* Na$_3$Li$_2$ReO$_6$ (sodium lithium rhenium oxide) (C2/m, monoclinic): ML-r²SCAN ε$_{elec}$ from r2SCAN 3.81
* LiHf$_2$Ti$_4$C$_3$Se$_6$ (001) surface (C2/m, monoclinic): ML-r²SCAN WF 3.85 eV
* Sn$_2$TeS (P2$_1$/m, monoclinic): ML-G0W0 with spin-orbit coupling estimated band gap E$_g$ 0.77 eV
* BaNp$_3$U$_3$Tl$_3$S$_{12}$ (I$\bar{4}$m2, tetragonal): ML-r2SCAN+rVV10 G-modulus 27.2 GPa